- InTaO4 (space group P2/c), Zr on In's site, in the growth that favours it most: ML-r²SCAN with HSE06 band edges (remark: further charges may be stable) defect formation energy E^f for a mid-gap Fermi level -1.1 eV
- Sb2S3 (space group P-1), interstitial H, in the growth that favours it most: ML-r²SCAN+rVV10 with HSE06 band edges (remark: further charges may be stable) defect formation energy E^f for a mid-gap Fermi level 1.1 eV
- Na9Ac2Al3As8 (space group Pm), interstitial Na, in the growth that favours it most: ML-r²SCAN+rVV10 with HSE06 band edges (remark: further charges may be stable) defect formation energy E^f for a mid-gap Fermi level 0.5 eV
- Ag2 S2 Se1 Sn1 (space group Imm2), Ru_Sn, in the growth that favours it most: ML-r²SCAN+rVV10 with HSE06 band edges (remark: further charges may be stable) defect formation energy E^f for a mid-gap Fermi level 1.9 eV
- MgHg7Se8 (space group F-43m), Se vacancy, in the growth that favours it most: ML-r²SCAN with HSE06 band edges (remark: further charges may be stable) defect formation energy E^f for a mid-gap Fermi level 0.2 eV
- Cd3 S2 Se1 (space group Fdd2), In_Cd, in the growth that favours it most: ML-r²SCAN+rVV10 with HSE06 band edges (remark: further charges may be stable) defect formation energy E^f for a mid-gap Fermi level -0.5 eV
- Ge1 O16 Ti7 (space group Pc), O_i, in the growth that favours it most: ML-r²SCAN with HSE06 band edges (remark: further charges may be stable) defect formation energy E^f for a mid-gap Fermi level 3.0 eV
- Al1 Ga3 P4 (space group I-42m), Mg_Al, in the growth that favours it most: ML-r²SCAN with HSE06 band edges (remark: further charges may be stable) defect formation energy E^f for a mid-gap Fermi level 0.5 eV